These calculated values have been blurred a little, so none is exact

Q: What does approximate HSE06 hybrid DFT give for C on Si's site next to Ge on Si's site in β-Si3N4 (P63/m)?
A: The (2−/1−) charge transition level above the VBM is 4.47 eV.

Task: estimate the approximate HSE06 hybrid DFT result for the (V_{O} + Ca_{Hf}) complex in monoclinic HfO₂ (remark: the host may rearrange around Ca_Hf–v_O(+2); a lower state of Ca_Hf–v_O(+2) may be missing; the host may rearrange around Ca_Hf(0)).
Answer: Eb (Ca_{Hf}× + V_{O}•• ⇌ (Ca_{Hf}–V_{O})••, positive means attraction) 0.37 eV

Q: What does approximate r2SCAN meta-GGA give for titanium interstitial migration in HfZrO₄ (Pc) (ordered ferroelectric, 4+ charge state) (remark: The lowest form's or the saddle's largest moves, in the smaller cell and then in HSE06, add up to over 0.8 Å, so HSE06's value is less sure)?
A: The migration barrier along [1 0 0] is 2.99 eV.

Q: What does approximate HSE06 hybrid DFT give for Al on C's site next to Ge on C's site in C (Fd-3m)?
A: The Eb (Al_{C}× + Ge_{C}× ⇌ (Al_{C}–Ge_{C})×, positive means attraction) is -0.77 eV.

Task: estimate the approximate HSE06 hybrid DFT result for the (Cd_{Ga} + C_{N}) complex in wurtzite GaN (remark: C_N–Cd_Ga(+4) may not be converged).
Answer: (2+/4+) charge transition level above the VBM 0.65 eV

Task: estimate the approximate HSE06 hybrid DFT result for F on C's site next to interstitial O in 4H-SiC (P63mc).
Answer: Eb (F_{C}× + Oᵢ× ⇌ (F_{C}–Oᵢ)×, positive means attraction) 4.99 eV

Task: estimate the approximate HSE06 hybrid DFT result for the (Zn_{Sn} + In_{Sn}) complex in rutile SnO₂ (remark: the host may rearrange around In_Sn–Zn_Sn(0); the host may rearrange around In_Sn–Zn_Sn(-1)).
Answer: (1−/0) charge transition level above the VBM 1.27 eV

Task: estimate the approximate r2SCAN meta-GGA result for magnesium interstitial migration in ZnO (P6₃mc) (wurtzite, 2+ charge state).
Answer: E_mig within the (0 0 1) plane 0.87 eV

Task: estimate the approximate HSE06 hybrid DFT result for the (Si_{Al} + Mg_{Al}) complex in 2H-AlN.
Answer: Eb (Fermi level at the conduction band minimum, positive means attraction) 0.32 eV

Task: estimate the approximate HSE06 hybrid DFT result for nickel interstitial migration in HfSiO₄ (I4₁/amd) (zircon-type, neutral charge state).
Answer: migration barrier along [0 0 1] 0.21 eV

Q: What does approximate HSE06 hybrid DFT give for diffusion of the Ge_{Ti}-V_{Ti} complex in TiO₂ (P4₂/mnm) (rutile, 4- charge state)?
A: The migration barrier along [0 0 1] is 1.79 eV.

Q: What does approximate HSE06 hybrid DFT give for Nb on Zr's site next to a vacancy of Zr in monoclinic ZrO2 (P21/c) (remark: v_Zr can rearrange into a lower defect)?
A: The Eb (Nb_{Zr}• + V_{Zr}′′′′ ⇌ (Nb_{Zr}–V_{Zr})′′′, positive means attraction) is 1.41 eV.